Properties predicted by machine learning for possibly hypothetical materials

formula; symmetry; functional; mh [m0]
yttrium phosphate; P-62m, #189; ML-r²SCAN; 2.60
SrPt2S4; P21/m, #11; ML-r²SCAN; 1.57
BiScGe2O7; C2, #5; ML-r²SCAN; 2.02
samarium metaborate; C2/c, #15; ML-r²SCAN; 2.39
La2OI3; P-1; ML-r²SCAN+rVV10; 10.9
K5Se2I; I4/mcm; ML-r²SCAN+rVV10; 3.8
Ba3TiMoO8; R3m, #160; ML-r²SCAN; 5.7
BiSbSeS2; P-1; ML-r²SCAN+rVV10; 1.08